All values below are estimates from a machine-learned model of what the named method would give, not calculations or measurements. Some random noise has been added.

With estimated r2SCAN, the bulk-to-interface segregation energy for silver at an interstitial site at the interface between Ag (fcc) and Ge (111) (remark: an idealized interface) is -1.23 eV.
Our estimated r2SCAN estimate of the interfacial dopant segregation energy for the chromium interstitial at the Ge (110) face beneath a layer of V3Si (remark: an idealized interface) is -2.8 eV.
The segregation energy per atom (most stable interface position minus a position inside the semiconductor) for the Al_Ge substitutional defect at the plane of contact between Re and Ge (110) (remark: an idealized interface), according to estimated r2SCAN, is -1.6 eV.
Turning to tin on the Si sublattice at the interface that Si (100) forms with RhGe (remark: an idealized interface), the estimated r2SCAN bulk-to-interface segregation energy amounts to 0.17 eV.
Estimated r2SCAN segregation energy (energy change on moving the dopant from inside the semiconductor to its most stable interface site) for one sulfur atom in place of a host Si atom at the junction of Zr5Ge3 and Si (100) (remark: an idealized interface): -3.2 eV.
Modelling the WSi2 (MoSi2 type)/SiGe (110) heterointerface hosting sulfur substituting for Si (remark: an idealized interface) with estimated r2SCAN, one finds that the interface segregation energy is about -2.6 eV.
For an interface between TaGe2 (CrSi2 type) and Si (100) containing sulfur substituting for Si (remark: an idealized interface), the segregation energy (dopant energy at the best interface site minus that inside the semiconductor) expected from estimated r2SCAN is -1.67 eV.
[estimated r2SCAN] The interface segregation energy (lowest-energy interface site minus semiconductor bulk site) for the N_Si substitutional defect at the interface that Si (100) forms with NbB (remark: an idealized interface) is about -2.52 eV.
Note on an interstitial platinum atom in the interfacial region of Nb3Au (relaxed from COD 1510254)/SiGe (100) (remark: an idealized interface): segregation energy per atom (most stable interface position minus a position inside the semiconductor) with estimated r2SCAN is -2.5 eV.
In the case of one beryllium atom in place of a host Si atom at the boundary between Si (111) and a film of Rh2Sn (remark: an idealized interface), the segregation energy per atom (most stable interface position minus a position inside the semiconductor) from estimated r2SCAN is -1.9 eV.
[estimated r2SCAN] The bulk-to-interface transfer energy (dopant energy at the best interface site minus that in the semiconductor) for an interface between NbGe2 (CrSi2 type) and Si (100) containing zinc at a site normally held by Si (remark: an idealized interface) is about -1.35 eV.
Here the interface segregation energy (lowest-energy interface site minus semiconductor bulk site) for the Al_Ge substitutional defect at the buried interface of GdSi2-covered Ge (100) (remark: an idealized interface) is given by estimated r2SCAN as -0.67 eV.
